Calculated results with some random noise added

{"formula": "wurtzite GaN", "case": "nearest-neighbor pair of a C_N substitution and B at a Ga site", "xc": "approximate HSE06", "binding energy at E_F = mid-gap [eV]": -0.28}
{"formula": "rock-salt MgO", "case": "vacancy on the O site", "xc": "approximate HSE06", "position of the +2/+1 level above the VBM [eV]": 2.85}
{"formula": "cubic BN", "case": "interstitial Li atoms in the +1 charge state", "xc": "approximate HSE06", "hopping barrier for long-range diffusion (in all three dimensions) [eV]": 1.68}
{"formula": "zinc-blende CdTe", "case": "Te monovacancy directly beside the Cl_Te substitutional defect", "xc": "approximate HSE06", "remark": "the host may rearrange around Cl_Te–v_Te(+1); the host may rearrange around Cl_Te–v_Te(-1)", "+1/-1 thermodynamic level below the CBM [eV]": -0.19}
{"formula": "monoclinic Ga2O3", "case": "Ga vacancy", "xc": "approximate HSE06", "remark": "the host may rearrange around v_Ga(-2); v_Ga can rearrange into a lower defect", "transition level above valence band (-2/-3) [eV]": 2.45}
{"formula": "monoclinic ZrO2", "sg": "P21/c", "case": "first-neighbour pair formed by Ga at a site normally held by Zr and Nb on the Zr sublattice", "xc": "approximate HSE06", "+1/0 charge-state transition energy above the VBM [eV]": 0.92}
{"formula": "AlAs", "sg": "F-43m", "case": "N interstitial, q = 0, zinc-blende, unpaired electrons: 1", "xc": "approximate r2SCAN", "migration barrier (in all three dimensions) [eV]": 1.57}
{"formula": "diamond cubic Si", "case": "Sn_Si-F_i complex", "xc": "approximate HSE06", "binding energy associated with Sn_Si(0) + F_i(+1) → Sn_Si–F_i(+1) [eV]": -0.28}
{"formula": "wurtzite BeO", "case": "diffusing Ti interstitials in charge state +4", "xc": "approximate r2SCAN", "remark": "In r2SCAN another form that isn't compact lies up to 0.1 eV below the one that the barrier counts from", "energy barrier for diffusion (excluding formation) (within the (0 0 1) plane) [eV]": 1.83}
{"formula": "wurtzite AlN", "case": "Ga_Al substitution beside calcium substituting for aluminum", "xc": "approximate HSE06", "binding energy (positive if they attract) (Fermi level at the valence band's top) [eV]": -0.07}
{"formula": "4H-CSi", "sg": "P63mc", "case": "vanadium dopant on a Si site paired with a Sc dopant on a Si site", "xc": "approximate HSE06", "binding energy (positive if they attract) (Sc_Si(-1) + vanadium_Si(-1) → Sc_Si–vanadium_Si(-2)) [eV]": -0.58}
{"formula": "bixbyite Y2O3", "case": "first-neighbour pair formed by the F_O substitutional defect and interstitial O", "xc": "approximate HSE06", "remark": "F_O–O_i(-1) has rearranged away from the named sites; F_O–O_i(-2) has rearranged away from the named sites; at or just beyond a band edge in HSE06", "ε(-1/-2) referenced to the valence band edge [eV]": 5.66}
{"formula": "zinc-blende GaAs", "case": "In on Ga's site next to N on As's site", "xc": "approximate HSE06", "binding energy of the neutral pair [eV]": 0.31}
{"formula": "SnO2", "sg": "P42/mnm", "case": "F_O–V_O pair with charge +3, rutile", "xc": "approximate HSE06", "remark": "The guest and the vacancy have formal charges of one sign, so they may repel, and be kept together only by the definition", "diffusion barrier (in all three dimensions) [eV]": 1.53}
{"formula": "hafnon (HfSiO4)", "case": "vacancy on the O site paired with the Si vacancy", "xc": "approximate HSE06", "remark": "v_O–v_Si(+2) can rearrange into a lower defect; the host may rearrange around v_O–v_Si(+2); v_O–v_Si can rearrange into a lower defect; v_Si(0) can rearrange into a lower defect; v_Si can rearrange into a lower defect", "binding energy (positive if they attract) (v_O(+2) + v_Si(0) → v_O–v_Si(+2)) [eV]": 3.43}
{"formula": "beta-Si3N4", "sg": "P63/m", "case": "Al on Si's site next to C on Si's site", "xc": "approximate HSE06", "remark": "the host may rearrange around Al_Si–C_Si(+1)", "binding energy of the pair in charge state +1 [eV]": 0.14}